Machine-learning estimates, not calculations

cubic Co₂MnGa(100) deposited on monoclinic Al₂O₃(100)
functional: ML-predicted r2SCAN+rVV10
remark: this method failed a lab check: work of separation
W_sep: 1.12 J m⁻²

Pm-3m Ni3Si(110) on Cmcm Fe3Al2Si4(010)
functional: ML-predicted r2SCAN+rVV10
W_sep: 4.78 J m⁻²